Estimates for ideal, clean interfaces

When P6/mmm YCo5(10-10) on P42/nmc ZrO2(001) is calculated with ML-estimated r2SCAN+rVV10 (remark: this method failed a lab check: work of separation), the interfacial work of separation is 1.8 J/m2. We ran ML-estimated r2SCAN+rVV10 on Immm V3B4(112) on Im-3m Na(100) and found that its interfacial work of separation is 1.2 J/m2. When cubic Ba3SnO(110) with a trigonal silicon ditelluride (01-11) overlayer is calculated with ML-estimated r2SCAN+rVV10, the interfacial work of separation is 1.3 J/m2. When cubic MgAg(110) with a fcc palladium(100) overlayer is calculated with ML-estimated r2SCAN+rVV10, the interfacial work of separation is 3.8 J/m2. We ran ML-estimated r2SCAN+rVV10 on orthorhombic Ru5Si3(010) with an orthorhombic YGe3(001) overlayer and found that its interfacial work of separation is 3.2 J/m2. We ran ML-estimated r2SCAN+rVV10 on the tungsten(110)–sinoite-type disilicon dinitride oxide (110) interface (remark: this method failed its lab check) and found that its interfacial work of separation is 2.4 J/m2. We ran ML-estimated r2SCAN+rVV10 on Pm-3m LaPd3(100) on P42/mnm MgF2(100) (remark: this method failed a lab check: work of separation) and found that its interfacial work of separation is 0.6 J/m2. We ran ML-estimated r2SCAN+rVV10 on cubic silicon(100) with a rhombohedral strontium cyanamide (01-12) overlayer and found that its interfacial work of separation is 1 J/m2. We ran ML-estimated r2SCAN+rVV10 on rhombohedral strontium nitride iodide (10-14) with an orthorhombic ruthenium diboride (100) overlayer (remark: this method failed a lab check: work of separation) and found that its interfacial work of separation is 2.1 J/m2. We ran ML-estimated r2SCAN+rVV10 on rhombohedral RbDyS2(10-14) with a cubic vanadium dihydride (110) overlayer (remark: this method failed a lab check: work of separation) and found that its interfacial work of separation is 1.3 J/m2. We ran ML-estimated r2SCAN+rVV10 on vacancy-ordered double perovskite cesium zirconium chloride (100) with a bcc niobium(110) overlayer (remark: this method failed a lab check: work of separation) and found that its interfacial work of separation is 0.3 J/m2. When orthorhombic Sr3As4(010) with a cubic gallium phosphide (100) overlayer is calculated with ML-estimated r2SCAN+rVV10, the interfacial work of separation is 1 J/m2. When cubic cobalt disilicide (111) with a cubic zirconium nitride (100) overlayer is calculated with ML-estimated r2SCAN+rVV10, the interfacial work of separation is 2.4 J/m2. When anti-ThCr2Si2-type La2BiO2(103) with a tetragonal PdHg(101) overlayer is calculated with ML-estimated r2SCAN+rVV10, the interfacial work of separation is 1.1 J/m2. We ran ML-estimated r2SCAN+rVV10 on cubic Laves phase YPt2(110) with a cubic ytterbium(100) overlayer and found that its interfacial work of separation is 3.1 J/m2. We ran ML-estimated r2SCAN+rVV10 on hexagonal Ta4AlC3(0001) with a tetragonal copper dialuminide (110) overlayer and found that its interfacial work of separation is 3.9 J/m2.